## tetragonal CsN3 (110)/vacancy-ordered double perovskite Cs2ZrCl6 (111) junction
ML-r2SCAN+rVV10 with HSE06 band edges results
conduction-band edge of CsN3 above that of Cs2ZrCl6: 3.0 eV

## cubic GaP (110)/hexagonal CaP (10-10) junction
ML-r2SCAN+rVV10 with HSE06 band edges results
conduction-band edge of GaP above that of CaP: 0.7 eV

## orthorhombic P2O5 (100)/cubic BaF2 (110) junction
ML-r2SCAN+rVV10 with HSE06 band edges results
conduction-band edge of P2O5 above that of BaF2: -3.8 eV

## orthorhombic Y3TaO7 (100)/orthorhombic SnS (100) junction
ML-r2SCAN+rVV10 with HSE06 band edges results
conduction-band edge of Y3TaO7 above that of SnS: 1.4 eV

## β-PbF2 (111)/trigonal CaZn2P2 (10-11) junction
ML-r2SCAN+rVV10 with HSE06 band edges results
conduction-band edge of PbF2 above that of CaZn2P2: 0.1 eV

## PuBr3-type DyCl3 (010)/cubic BaS (100) junction
ML-r2SCAN+rVV10 with HSE06 band edges results
remark: 4f levels left out
conduction-band edge of DyCl3 above that of BaS: -1.7 eV

## P-3m1 SnS2(0001) on F-43m ZrCoBi(110)
ML-r2SCAN+rVV10 with HSE06 band edges results
conduction-band edge of SnS2 above that of ZrCoBi: 0.0 eV

## monoclinic MgV2O6 (001)/cubic SrTiO3 (110) junction
ML-r2SCAN+rVV10 with HSE06 band edges results
conduction-band edge of MgV2O6 above that of SrTiO3: 0.3 eV

## monoclinic Lu2WO6 (100)/spinel MgSc2S4 (110) junction
ML-r2SCAN+rVV10 with HSE06 band edges results
conduction-band edge of Lu2WO6 above that of MgSc2S4: 0.0 eV

## rhombohedral AlF3 (11-20)/brownmillerite-type Ca2Al2O5 (010) junction
ML-r2SCAN+rVV10 with HSE06 band edges results
conduction-band edge of AlF3 above that of Ca2Al2O5: 1.0 eV

## R-3m CuRhO2(10-14) on F-43m InP(111)B, fit 3
ML-r2SCAN+rVV10 with HSE06 band edges results
conduction-band edge of CuRhO2 above that of InP: 0.6 eV

## orthorhombic MoO3 (100)/tetragonal Rb2HgO2 (001) junction
ML-r2SCAN+rVV10 with HSE06 band edges results
conduction-band edge of MoO3 above that of Rb2HgO2: -2.3 eV